Surrogate-model predictions:

According to ML-r²SCAN+rVV10, a film of Pb(111) on O-ended delafossite-structured PdCoO$_2$(0001) (remark: this method failed a lab check) has a work of separation of 2.10 J/m^2.
At the ML-r²SCAN+rVV10 level, a film of V(110) on spinel-structured MgGa$_2$O$_4$(001) (remark: this method failed a lab check) shows a work of separation of 1.99 J/m^2.
According to ML-r²SCAN+rVV10, a film of Os(0001) on trigonal boria-structured B$_2$O$_3$(01$\bar{1}$1) (remark: this method failed a lab check) has a work of separation of 0.54 J/m^2.
According to ML-r²SCAN+rVV10, a film of CuZn(110) on orthorhombic perovskite-structured LaGaO$_3$(120) (remark: this method failed a lab check) has a work of separation of 1.01 J/m^2.
At the ML-r²SCAN+rVV10 level, a film of Cu(111) on fluorite-structured ThO$_2$(110) (remark: this method failed a lab check) shows a work of separation of 0.94 J/m^2.
According to ML-r²SCAN+rVV10, Ca(111) on KBr(001) (rock salt structure) (remark: this method failed a lab check) has a work of separation of 0.24 J/m^2.
According to ML-r²SCAN+rVV10, a film of Ni(111) on fluorite-structured SrF$_2$(110) (remark: this method failed a lab check) has a work of separation of 0.54 J/m^2.
According to ML-r²SCAN+rVV10, Sc(0001) on ReB2(10−10) (rhenium diboride structure) (remark: this method failed a lab check) has a work of separation of 4.99 J/m^2.
According to ML-r²SCAN+rVV10, a film of Os(0001) on ζ-Fe2N-structured V$_2$C(111) (remark: this method failed a lab check) has a work of separation of 4.48 J/m^2.
According to ML-r²SCAN+rVV10, a film of Al(001) on scheelite-structured PbWO$_4$(101) (remark: this method failed a lab check) has a work of separation of 0.55 J/m^2.
According to ML-r²SCAN+rVV10, a film of TiAl(101) on HfO$_2$(111) (baddeleyite type) (remark: this method failed a lab check) has a work of separation of 1.63 J/m^2.
According to ML-r²SCAN+rVV10, a film of Pt(111) on fluorite-structured CoSi$_2$(110) (remark: this method failed a lab check) has a work of separation of 4.46 J/m^2.
According to ML-r²SCAN+rVV10, a film of Pt(001) on anti-CdI2-structured Nb$_2$C(01$\bar{1}$2) (remark: this method failed a lab check) has a work of separation of 4.88 J/m^2.
According to ML-r²SCAN+rVV10, Mg(0001) on Sr-ended SrHfO3(101) (orthorhombic perovskite structure) (remark: this method failed a lab check) has a work of separation of 0.80 J/m^2.
At the ML-r²SCAN+rVV10 level, Ta(110) on BN(0001) (layered boron nitride structure) (remark: this method failed a lab check) shows a work of separation of 0.43 J/m^2.
According to ML-r²SCAN+rVV10, a film of CuAu(101) on rock salt-structured NaF(110) (remark: this method failed a lab check) has a work of separation of 0.55 J/m^2.
At the ML-r²SCAN+rVV10 level, a film of Au(001) on Si-ended A15-structured Mo$_3$Si(110) (remark: this method failed a lab check) shows a work of separation of 2.76 J/m^2.
According to ML-r²SCAN+rVV10, a film of Ir(001) on ilmenite-structured MgTiO$_3$(0001) (remark: this method failed a lab check) has a work of separation of 0.97 J/m^2.
According to ML-r²SCAN+rVV10, a film of CoAl(110) on rock salt-structured KBr(001) (remark: this method failed a lab check) has a work of separation of 0.33 J/m^2.
According to ML-r²SCAN+rVV10, a film of Ru(0001) on fluorite-structured CdF$_2$(110) (remark: this method failed a lab check) has a work of separation of 1.32 J/m^2.
At the ML-r²SCAN+rVV10 level, a film of Re(0001) on V-ended 211 MAX-structured V$_2$AlC(0001) (remark: this method failed a lab check) shows a work of separation of 5.85 J/m^2.
At the ML-r²SCAN+rVV10 level, a film of Ta(110) on Ta-ended aluminium diboride-structured TaB$_2$(0001) (remark: this method failed a lab check) shows a work of separation of 5.68 J/m^2.
According to ML-r²SCAN+rVV10, a film of Na(110) on SiO$_2$(110) (rutile type) (remark: this method failed a lab check) has a work of separation of 1.15 J/m^2.
At the ML-r²SCAN+rVV10 level, a film of Nb(110) on Ta-ended aluminium diboride-structured TaB$_2$(0001) (remark: this method failed a lab check) shows a work of separation of 5.20 J/m^2.